Estimates, from a fitted model

For each compound: ML-estimated index of refraction; ML-estimated incompressibility [GPa]
BaAl2Se4: 2.23, 31.9
Bi2O6RbSb: 2.14, 67
Sr3Ga2.98Cr0.02Ge2SbO14: 1.76, 105
C2/c BaW2Cl2O8: 1.89, 34.4
Ba4PdO6: 2.17, 88
Ba3AlO4F: 1.85, 85
Tb3La5O12 (Ia-3d, no. 230): 1.97, 127
Mn0.95Ta0.05O2 (P4_2/mnm, no. 136): 3.03, 210
SrGe2(RhO4)2: 2.02, 84
(NH4)2ZnCl4: 1.61, 18.3
Zn0.95Cd0.05S: 2.29, 76
Cl6Cs2KYb: 1.55, 19.7
CLi3MnO7P: 1.59, 69
SnI3: 2.52, 9.5
H2GeLiO3SF3: 1.49, 25.8
K2SeO3: 1.59, 24.7
Ba0.516Ca0.398Sn0.085F1.8Cl0.2: 1.56, 57
Ba3Sc2Si3O12: 1.82, 113
Zn2SiH2S5: 2.09, 39.3
MnAl2Si2O8: 1.58, 107
Na6CoO5: 1.84, 53
Rb2ZnBr4(H2O)2: 1.61, 13.7
K2SCl6: 1.95, 17.1
Bi1.84Sb0.16Ga4S9 (Pbam, no. 55): 2.78, 32.7
Ca3Ho2(SeO4)3: 1.80, 64
P63 K0.95Na0.05AlSiO4: 1.53, 59
Cs2SnSi3S9: 2.09, 21.4
Sr0.95Ba0.05O: 1.87, 90
ZnP: 3.60, 80
C2/m Eu0.15Er0.85Cl3: 1.68, 23.5
La2P3N7: 2.30, 145
La3Cr5O12: 2.23, 163